# Output of a DFT surrogate for real and hypothetical materials (not simulated directly)

When GdCa2Al3(11-20) (P6/mmm) is calculated with ML-r²SCAN, the E_surf is 0.99 J/m2.
We ran ML-r²SCAN on Hf3CP(011) (Cmcm) and found that its E_surf is 2.16 J/m2.
We ran ML-r²SCAN on the (100) surface of Fe15Pt40Bi (P1) and found that its E_surf is 1.81 J/m2.
We ran ML-r2SCAN+rVV10 on KTc2O4F7(001) (P2/c) and found that its E_surf is 0.15 J/m2.
When Na12Al5Ge7H41(001) (Pm) is calculated with ML-r²SCAN, the E_surf is 0.23 J/m2.
When the (001) face of Ag3S(SH) (Pnma) is calculated with ML-r²SCAN, the E_surf is 0.27 J/m2.
When YOsCo(01-15) (R-3m) is calculated with ML-r²SCAN, the E_surf is 1.98 J/m2.
When the (110) surface of GaF3 (Cmcm) is calculated with ML-r²SCAN, the E_surf is 0.62 J/m2.
When K2Pt2Sn(310) (Immm) is calculated with ML-r2SCAN+rVV10, the E_surf is 0.58 J/m2.
When Sc3MgTe2(130) (Immm) is calculated with ML-r2SCAN+rVV10, the E_surf is 0.73 J/m2.
We ran ML-r²SCAN on HoS2(111) (P4/nmm) and found that its E_surf is 0.57 J/m2.
We ran ML-r2SCAN+rVV10 on Li3Y2NpTe6(311) (C2/m) and found that its E_surf is 0.49 J/m2.
We ran ML-r2SCAN+rVV10 on Au3B(NO2)4(NO3)16(101) (P-1) and found that its E_surf is 0.22 J/m2.
We ran ML-r2SCAN+U on Co4InO8(001) (Cm) and found that its E_surf is 1.10 J/m2.
When CaMg8Ga(CHf2)10(01-12) (P-3m1) is calculated with ML-r²SCAN, the E_surf is 1.55 J/m2.
When HfTiBiN(010) (Cmcm) is calculated with ML-r²SCAN, the E_surf is 0.15 J/m2.